Machine-learning estimates, not calculations

When the B2 TiTc(100)/trigonal CaCd2As2(0001) interface is calculated with surrogate r2SCAN+rVV10 (remark: this method failed a lab check: work of separation), the interfacial work of separation is 2.28 J/m^2.
We ran surrogate r2SCAN+rVV10 on P63mc MoN(10-10) on P4/mmm MnGa(001) and found that its interfacial work of separation is 4.11 J/m^2.
When Pmmn RuB2(100) on P4/mcc NbTe4(111) is calculated with surrogate r2SCAN+rVV10, the interfacial work of separation is 1.73 J/m^2.
We ran surrogate r2SCAN+rVV10 on Cmcm BaPd(010) on F-43m CdSe(110) (remark: this method failed a lab check: work of separation) and found that its interfacial work of separation is 0.92 J/m^2.
We ran surrogate r2SCAN+rVV10 on Mo2N(101) with a Hf(0001) overlayer (remark: this method has passed no lab check, and failed one on pairs that react) and found that its interfacial work of separation is 4.8 J/m^2.
We ran surrogate r2SCAN+rVV10 on the cubic TiIr3(110)/orthorhombic GdAlO3(001) interface (remark: this method failed a lab check: work of separation) and found that its interfacial work of separation is 3.07 J/m^2.
When the cubic RuAl(110)/antiperovskite Ti3InN(110) interface is calculated with surrogate r2SCAN+rVV10, the interfacial work of separation is 4.74 J/m^2.
We ran surrogate r2SCAN+rVV10 on Pm-3m Cu3Au(111) on P6/mmm HfB2(0001) and found that its interfacial work of separation is 4.33 J/m^2.
When the monoclinic TaSb2(20-1)/orthorhombic Cu2SnTe3(010) interface is calculated with surrogate r2SCAN+rVV10, the interfacial work of separation is 0.65 J/m^2.
We ran surrogate r2SCAN+rVV10 on the fcc Th(111)/cubic NaCl(100) interface (remark: this method failed a lab check: work of separation) and found that its interfacial work of separation is 0.28 J/m^2.
When R-3m Y2C(0001) on Pa-3 SrN2O6(111) is calculated with surrogate r2SCAN+rVV10 (remark: this method failed a lab check: work of separation), the interfacial work of separation is 4.03 J/m^2.
When Zr(0001) on YSi(111) (CrB structure) is calculated with surrogate r2SCAN+rVV10 (remark: this method has passed no lab check, and failed one on pairs that react), the interfacial work of separation is 2.71 J/m^2.
We ran surrogate r2SCAN+rVV10 on the orthorhombic PtGe2(110)/orthorhombic YGe3(001) interface and found that its interfacial work of separation is 1.56 J/m^2.
When Fm-3m Cs2PbCl6(110) on P4/mbm KAlF4(001) is calculated with surrogate r2SCAN+rVV10, the interfacial work of separation is 0.09 J/m^2.
When the MAX-phase Ti2GaN(0001)/tetragonal Sr2ZnN2(001) interface is calculated with surrogate r2SCAN+rVV10 (remark: this method failed a lab check: work of separation), the interfacial work of separation is 0.93 J/m^2.
We ran surrogate r2SCAN+rVV10 on the rhombohedral BaSnF6(11-20)/cubic Cs2SnCl6(111) interface and found that its interfacial work of separation is 0.29 J/m^2.
We ran surrogate r2SCAN+rVV10 on the hexagonal Hf5Ge3(10-11)/B2 HoRh(110) interface and found that its interfacial work of separation is 3.07 J/m^2.
We ran surrogate r2SCAN+rVV10 on the orthorhombic ScAlN2(100) [wurtzite (11-20)]/orthorhombic Si2N2O(010) interface and found that its interfacial work of separation is 1.91 J/m^2.
When the cubic LaS(100)/tetragonal BaS3(001) interface is calculated with surrogate r2SCAN+rVV10 (remark: this method failed a lab check: work of separation), the interfacial work of separation is 1.83 J/m^2.
When the tetragonal Ba2ZrO4(001)/β-KBiS2(10-14) interface is calculated with surrogate r2SCAN+rVV10, the interfacial work of separation is 0.89 J/m^2.
We ran surrogate r2SCAN+rVV10 on the monoclinic HgCdO2(11-1)/rhombohedral BiI3(01-12) interface and found that its interfacial work of separation is 0.47 J/m^2.
We ran surrogate r2SCAN+rVV10 on the orthorhombic Cr3C2(001)/tetragonal YSi2(103) interface and found that its interfacial work of separation is 3.47 J/m^2.
We ran surrogate r2SCAN+rVV10 on Pmn21 TaIrTe4(001) on Pmn21 Cu2CdSiS4(010) (remark: this method failed a lab check: work of separation) and found that its interfacial work of separation is 0.4 J/m^2.
When the TaN(11-20) (P-6m2)/monoclinic LuNbO4(110) interface is calculated with surrogate r2SCAN+rVV10 (remark: this method failed a lab check: work of separation), the interfacial work of separation is 1.94 J/m^2.